Output of a DFT surrogate (not simulated directly):

| crystal | theory | remark | work of adhesion Wad for rigid separation [J/m2] |
|---|---|---|---|
| Al2O3–Ga3Sr interface | ML-r2SCAN | a learned potential made the glass | 1.50 |
| SiO2–Cd3Co interface | ML-r2SCAN | a learned potential made the glass | 0.08 |
| AgPb on amorphous Al2O3 | ML-r2SCAN | a learned potential made the glass | 0.25 |
| HfSiO4–Ru3Lu interface, with 7 interfacial O atoms per nm² | ML-r2SCAN | a learned potential made the glass | 2.43 |
| SiO2–TcNi interface | ML-r2SCAN | a learned potential made the glass | 0.86 |
| HfO2–crystalline ScTc interface | ML-r2SCAN | a learned potential made the glass | 4.21 |
| Al2O3–largely disordered HfPd interface | ML-r2SCAN | a learned potential made the glass | 3.75 |
| HfSiO4–Ru3Re interface | ML-r2SCAN | a learned potential made the glass | 1.15 |